* I4/mmm ZrAl3(001) on P213 FeSi(100): ML-r2SCAN+rVV10 with HSE06 band edges (remark: this method failed a lab check) electron barrier 0.79 eV
* Sc₂C(0001) (P3̄m1) on a MnO(100) (Fm3̄m) substrate: ML-r2SCAN+rVV10 with HSE06 band edges (remark: this method failed a lab check) electron barrier 0.61 eV
* Im-3m Cr(111) on I-42m Cu2CdSnTe4(101): ML-r2SCAN+rVV10 with HSE06 band edges (remark: this method failed a lab check) electron barrier 0.18 eV
* YNi₂(111) (Fd3̄m) on a CaZrO₃(100) (Pnma) substrate: ML-r2SCAN+rVV10 with HSE06 band edges (remark: this method failed a lab check) electron barrier 0.95 eV
* Pnma Co2Si(100) on P63mc GaN(10-10): ML-r2SCAN+rVV10 with HSE06 band edges (remark: this method failed a lab check) electron barrier 1.31 eV
* La₂BiO₂(101) (I4/mmm) on a MoO₃(100) (Pnma) substrate: ML-r2SCAN+rVV10 with HSE06 band edges (remark: this method failed a lab check) electron barrier 0.27 eV
* Pt(100) (Fm3̄m) on a Ca₂SnO₄(010) (Pbam) substrate: ML-r2SCAN+rVV10 with HSE06 band edges (remark: this method failed a lab check) electron barrier 1.72 eV
* VNi₃(101) (I4/mmm) on a SiC₂N₄(111) (Pn3̄m) substrate: ML-r2SCAN+rVV10 with HSE06 band edges (remark: this method failed a lab check) electron barrier 2.43 eV
* ThTe(110) (Pm3̄m) on a BiOF(001) (P4/nmm) substrate: ML-r2SCAN+rVV10 with HSE06 band edges (remark: this method failed a lab check) electron barrier 0.55 eV
* RuAl(100) (Pm3̄m) on a RbCaF₃(100) (Pm3̄m) substrate: ML-r2SCAN+rVV10 with HSE06 band edges (remark: this method failed a lab check) electron barrier 2.70 eV
* HfSi(110) (Pnma) on a K₂PtS₂(001) (Immm) substrate: ML-r2SCAN+rVV10 with HSE06 band edges (remark: this method failed a lab check) electron barrier 0.82 eV
* Pm-3m HfRu(100) on R-3m Bi2Se3(0001): ML-r2SCAN+rVV10 with HSE06 band edges (remark: this method failed a lab check) electron barrier -0.62 eV
* TaP(101) (I4₁md) on a BAs(110) (F4̄3m) substrate: ML-r2SCAN+rVV10 with HSE06 band edges (remark: this method failed a lab check) electron barrier 1.24 eV
* ScSi(001) (Cmcm) on a Sr₃V₂O₈(0001) (R3̄m) substrate: ML-r2SCAN+rVV10 with HSE06 band edges (remark: this method failed a lab check) electron barrier 0.58 eV
* Fe(110) (Im3̄m) on a NiWO₄(010) (P2/c) substrate: ML-r2SCAN+rVV10 with HSE06 band edges (remark: this method failed a lab check) electron barrier 0.62 eV
* PtSi(100) (Pnma) on a Mg₃P₂(110) (Ia3̄) substrate, coincidence cell 2: ML-r2SCAN+rVV10 with HSE06 band edges (remark: this method failed a lab check) electron barrier 0.68 eV
* P4/mmm BaNb4O6(001) on R-3c Al2O3(01-12): ML-r2SCAN+rVV10 with HSE06 band edges (remark: this method failed a lab check) electron barrier 4.25 eV
* NbN(100) (Fm3̄m) on a CdS(111)A (F4̄3m) substrate, coincidence cell 2: ML-r2SCAN+rVV10 with HSE06 band edges (remark: this method failed a lab check) electron barrier -0.03 eV
* Im-3m Li(100) on P-1 CaGe2O5(010): ML-r2SCAN+rVV10 with HSE06 band edges (remark: this method failed a lab check) electron barrier 0.32 eV
* WB₂(101̄2) (P6₃/mmc) on a TmOI(001) (P4/nmm) substrate: ML-r2SCAN+rVV10 with HSE06 band edges (remark: this method failed a lab check; 4f levels left out) electron barrier 1.64 eV
* Im-3m Na(110) on Pna21 ZnSiN2(010): ML-r2SCAN+rVV10 with HSE06 band edges (remark: this method failed a lab check) electron barrier 2.11 eV
* TiSi₂(111) (Fddd) on a La₂O₂Te(103) (I4/mmm) substrate: ML-r2SCAN+rVV10 with HSE06 band edges (remark: this method failed a lab check) electron barrier 1.44 eV
* NdSe(100) (Fm3̄m) on a PbS(100) (Fm3̄m) substrate: ML-r2SCAN+rVV10 with HSE06 band edges (remark: this method failed a lab check; 4f levels left out) electron barrier -0.66 eV
* Pnma IrSi(011) on P63/m PrBr3(10-10): ML-r2SCAN+rVV10 with HSE06 band edges (remark: this method failed a lab check; 4f levels left out) electron barrier 1.39 eV
* Th(110) (Fm3̄m) on an AuI(001) (P4₂/ncm) substrate: ML-r2SCAN+rVV10 with HSE06 band edges (remark: this method failed a lab check) electron barrier 1.45 eV
* Hf₂Ge(211) (I4/mcm) on a BaAu₂O₄(100) (I4₁/a) substrate: ML-r2SCAN+rVV10 with HSE06 band edges (remark: this method failed a lab check) electron barrier 1.01 eV
* IrSi(010) (Pnma) on a BaZnF₄(110) (Cmc2₁) substrate: ML-r2SCAN+rVV10 with HSE06 band edges (remark: this method failed a lab check) electron barrier 2.45 eV
* NdSb(100) (Fm3̄m) on a MgS(100) (Fm3̄m) substrate: ML-r2SCAN+rVV10 with HSE06 band edges (remark: this method failed a lab check; 4f levels left out) electron barrier 1.57 eV
* Na(110) (Im3̄m) on a LuVO₄(100) (I4₁/amd) substrate: ML-r2SCAN+rVV10 with HSE06 band edges (remark: this method failed a lab check) electron barrier 0.32 eV
* Er(0001) (P6₃/mmc) on a CdZnTe₂(001) (P4̄m2) [zincblende (100)] substrate: ML-r2SCAN+rVV10 with HSE06 band edges (remark: this method failed a lab check; 4f levels left out) electron barrier 0.49 eV
* Cmc21 MoP2(010) on P63/mmc CaIn2P2(0001), fit 2: ML-r2SCAN+rVV10 with HSE06 band edges (remark: this method failed a lab check) electron barrier 1.05 eV
* V₃Sb(111) (Pm3̄n) on a CdSe(110) (F4̄3m) substrate: ML-r2SCAN+rVV10 with HSE06 band edges (remark: this method failed a lab check) electron barrier -0.23 eV